intermetallic Cs5SrCaBi10 [P4/mmm] by ML-r2SCAN => real part ε_1 of the complex permittivity for 633 nm light -4.0
Sr2Au4InGe3 [P-4m2] by ML-r2SCAN => real part ε_1 of the complex permittivity for 633 nm light -4.5
Nb3PtIr2 [P4/mmm] by ML-r2SCAN => real part ε_1 of the complex permittivity for 633 nm light 7.2
intermetallic Sr2Ta4RhAl3 [P-4m2] by ML-r2SCAN => real part ε_1 of the complex permittivity for 633 nm light 1.0